{"formula": "Cu(111)–single-layer GaS interface", "xc": "ML-r²SCAN+rVV10", "unrelaxed work of separation [J/m²]": 0.61}
{"formula": "Al17SiSnP17", "sg": "P3221", "xc": "ML-r2SCAN", "mean lattice thermal conductivity with one isotope of each element at 300 K by the Boltzmann equation in r2SCAN [W/(m K)]": 23.7}
{"formula": "tetragonal Mg₃Rh₄Ga", "sg": "P4/mmm", "xc": "ML-r2SCAN", "formation energy [eV per atom]": -0.59}
{"formula": "tetragonal Cu₂MoS₄", "sg": "I-42m", "case": "Sᵢ", "xc": "ML-DD-RSH-CAM", "remark": "further charges may be stable", "transition level above valence band (+1/0) [eV]": 0.50}